Properties predicted by machine learning for known or invented materials.

With ML-r2SCAN with HSE06's shift, we obtain for La0.97Al0.03O0.53N0.65 glass (remark: a learned potential made the glass; this method failed a lab check) an estimated Tauc gap of 2.59 eV. With ML-r2SCAN with HSE06's shift, we obtain for Ta0.64Al0.36O1.3N0.56 glass (remark: a learned potential made the glass; this method failed a lab check) an estimated Tauc gap of 3.63 eV. With ML-r2SCAN with HSE06's shift, we obtain for P0.56Al0.35Zr0.09O1.8N0.2 glass (remark: a learned potential made the glass; this method failed a lab check) an estimated Tauc gap of 5.41 eV. With ML-r2SCAN with HSE06's shift, we obtain for Se47S29Sb12Ge12 glass (remark: a learned potential made the glass; this method failed a lab check) an estimated Tauc gap of 1.70 eV. Calculations on Si0.69B0.19Y0.08Al0.04O0.74N0.74 glass with ML-r2SCAN with HSE06's shift (remark: a learned potential made the glass; this method failed a lab check) yield an estimated Tauc gap of 4.83 eV. With ML-r2SCAN with HSE06's shift, we obtain for Se55As27Hf18 glass (remark: a learned potential made the glass; this method failed a lab check) an estimated Tauc gap of 1.65 eV. Calculations on amorphous Mg38Ge35Ti19Fe8 oxide with ML-r2SCAN with HSE06's shift (remark: a learned potential made the glass; this method failed a lab check) yield an estimated Tauc gap of 4.42 eV. With ML-r2SCAN with HSE06's shift, we obtain for Mg0.54Si0.46O0.81N0.43 glass (remark: a learned potential made the glass; this method failed a lab check) an estimated Tauc gap of 4.71 eV. With ML-r2SCAN with HSE06's shift, we obtain for As33Se32Ge22Ga13 glass (remark: a learned potential made the glass; this method failed a lab check) an estimated Tauc gap of 0.92 eV. Calculations on SiO2–La2O3–B2O3 glass (61.1 mol% SiO2, 25.7 mol% La2O3, 13.2 mol% B2O3) with ML-r2SCAN with HSE06's shift (remark: a learned potential made the glass; this method failed a lab check) yield an estimated Tauc gap of 6.44 eV. Calculations on Se91Te5As4 glass with ML-r2SCAN with HSE06's shift (remark: a learned potential made the glass; this method failed a lab check) yield an estimated Tauc gap of 1.33 eV. With ML-r2SCAN with HSE06's shift, we obtain for Ga2O3–In2O3–WO3 glass (33.3 mol% Ga2O3, 29.3 mol% In2O3, 37.4 mol% WO3) (remark: a learned potential made the glass; this method failed a lab check) an estimated Tauc gap of 3.81 eV. With ML-r2SCAN with HSE06's shift, we obtain for TiO2-Nb2O5 glass (molar ratio 86.4:13.6) (remark: a learned potential made the glass; this method failed a lab check) an estimated Tauc gap of 4.03 eV. Calculations on Se41Ge32S27 glass with ML-r2SCAN with HSE06's shift (remark: a learned potential made the glass; this method failed a lab check) yield an estimated Tauc gap of 1.77 eV. Calculations on amorphous Si51Sn49 oxynitride with 15% N with ML-r2SCAN with HSE06's shift (remark: a learned potential made the glass; this method failed a lab check) yield an estimated Tauc gap of 3.43 eV. With ML-r2SCAN with HSE06's shift, we obtain for Se48As47Ge5 glass (remark: a learned potential made the glass; this method failed a lab check) an estimated Tauc gap of 1.45 eV. Calculations on amorphous Al77Mg17Si6 oxide with ML-r2SCAN with HSE06's shift (remark: a learned potential made the glass; this method failed a lab check) yield an estimated Tauc gap of 5.37 eV. Calculations on amorphous Sb11In4Te74S11 with ML-r2SCAN with HSE06's shift (remark: a learned potential made the glass; this method failed a lab check) yield an estimated Tauc gap of 0.56 eV. Calculations on Ta2O5-Al2O3 glass (molar ratio 96:4) with ML-r2SCAN with HSE06's shift (remark: a learned potential made the glass; this method failed a lab check) yield an estimated Tauc gap of 4.68 eV. With ML-r2SCAN with HSE06's shift, we obtain for amorphous Ge40Te44Se16 (remark: a learned potential made the glass; this method failed a lab check) an estimated Tauc gap of 0.54 eV. Calculations on amorphous Zr57Al29Ag14 oxide with ML-r2SCAN with HSE06's shift (remark: a learned potential made the glass; this method failed a lab check) yield an estimated Tauc gap of 4.76 eV. Calculations on Si0.41Al0.35Nb0.24O0.99N0.63 glass with ML-r2SCAN with HSE06's shift (remark: a learned potential made the glass; this method failed a lab check) yield an estimated Tauc gap of 3.55 eV. With ML-r2SCAN with HSE06's shift, we obtain for SnO2–SiO2–In2O3–HfO2 glass (44.1 mol% SnO2, 36.2 mol% SiO2, 13 mol% In2O3, 6.8 mol% HfO2) (remark: a learned potential made the glass; this method failed a lab check) an estimated Tauc gap of 3.23 eV. Calculations on HfO2–B2O3–ZrO2 glass (50.6 mol% HfO2, 17.6 mol% B2O3, 31.8 mol% ZrO2) with ML-r2SCAN with HSE06's shift (remark: a learned potential made the glass; this method failed a lab check) yield an estimated Tauc gap of 5.40 eV. Calculations on amorphous In42S30Te22As6 with ML-r2SCAN with HSE06's shift (remark: a learned potential made the glass; this method failed a lab check) yield an estimated Tauc gap of 0.92 eV. With ML-r2SCAN with HSE06's shift, we obtain for Ge57In23Te14Sb6 glass (remark: a learned potential made the glass; this method failed a lab check) an estimated Tauc gap of 0.27 eV. Calculations on amorphous P51Bi49 oxide with ML-r2SCAN with HSE06's shift (remark: a learned potential made the glass; this method failed a lab check) yield an estimated Tauc gap of 4.38 eV. With ML-r2SCAN with HSE06's shift, we obtain for Nb2O5–TiO2 glass (42.9 mol% Nb2O5, 57.1 mol% TiO2) (remark: a learned potential made the glass; this method failed a lab check) an estimated Tauc gap of 4.09 eV. With ML-r2SCAN with HSE06's shift, we obtain for amorphous Si65P24Ba11 oxide (remark: a learned potential made the glass; this method failed a lab check) an estimated Tauc gap of 7.08 eV. Calculations on Se78In12Al10 glass with ML-r2SCAN with HSE06's shift (remark: a learned potential made the glass; this method failed a lab check) yield an estimated Tauc gap of 1.37 eV. With ML-r2SCAN with HSE06's shift, we obtain for Se79In15Sn6 glass (remark: a learned potential made the glass; this method failed a lab check) an estimated Tauc gap of 1.19 eV. Calculations on Te57Si34In9 glass with ML-r2SCAN with HSE06's shift (remark: a learned potential made the glass; this method failed a lab check) yield an estimated Tauc gap of 1.13 eV.